Estimates for ideal, clean interfaces

interface between Cu3Au (111) and TiAl-terminated Ti3AlC (001) (antiperovskite structure); estimated r²SCAN+rVV10 (remark: this method has passed no lab check, and failed one on pairs that react); work of separation 3 J/m²
interface between TiN (001) and N-terminated Ti3AlN (001) (antiperovskite structure); estimated r²SCAN+rVV10 (remark: this method has passed no lab check, and failed one on pairs that react); work of separation 2.7 J/m²
cubic La (110)/cubic TiRu (110); estimated r²SCAN+rVV10; work of separation 2.9 J/m²
cuprite Cu2O (110)/rhombohedral B6As (10-11); estimated r²SCAN+rVV10; work of separation 1.8 J/m²
ZrSi2-type HfGe2 (001)/tetragonal TiH2 (112); estimated r²SCAN+rVV10; work of separation 2.1 J/m²
orthorhombic SrSn (010)/orthorhombic CaNb2O4 (010); estimated r²SCAN+rVV10 (remark: this method failed a lab check: work of separation); work of separation 0.8 J/m²
Fm-3m Fe3Al(100) on Pm-3m NbRh3(100); estimated r²SCAN+rVV10; work of separation 4.3 J/m²
P-3m1 Ni2In3(0001) on P63mc PbI2(0001); estimated r²SCAN+rVV10 (remark: this method failed a lab check: work of separation); work of separation 0.3 J/m²